According to ML-r2SCAN meta-GGA, Pd2Sn2Ni4Cu3Ca2 (space group C2/m) has a modulus of rigidity of 41.2 GPa.
At the ML-r2SCAN+rVV10 level, bilayer AgCSeO3F3 (remark: this method failed a lab check) shows a reversible work of separation per unit interface area of 0.191 J/m².